Estimates, from a fitted model

# ML-estimated volume per atom V₀ [Å³ per atom]; ML-estimated enthalpy of formation ΔH_f [eV/atom]
TaH₇WC₃Cl₄O₂: 14.77 -0.73
V₇Pb₇F₃₄: 14.26 -2.85
Cd₂CuWO₆: 11.92 -1.61
AlNRuW: 12.28 -0.50
NaCr3Fe3O12: 12.88 -1.84
Zn₂SmSi₂: 18.00 -0.47
Y₃TlC: 23.1 -0.64
Er₃.₉₂Lu₀.₀₈PtCd: 25.4 -0.67
F₂KO₂V (space group P2₁): 14.88 -2.72
Ce₂Rh₃Si₃: 18.15 -1.05
Mo₂AsClO₄: 15.37 -1.61
Ce3Sc3InCoC5: 16.64 -0.60
CeGe₂Os₃: 17.06 -0.38
SrInPO₅: 13.04 -2.75
YAu₃Ga₇: 17.96 -0.37
Rb4Ge3Se14: 31.1 -0.66